Estimates, from a fitted model

# ML-estimated formation enthalpy per atom [eV/atom]
BaCe₀.₈₉Y₀.₁₁O₂.₉₇₅ (Pnma) | -3.53
GdO₂ (Fm-3m) | -3.21
Al₂Nb | -0.40
PN₀.₂₉₄O₀.₆₈₆ | -1.12
Ru₂Si | -0.38
Ba₃Sb | -0.75
Mn9Cu8PHO29 | -1.55
BaP | -1.18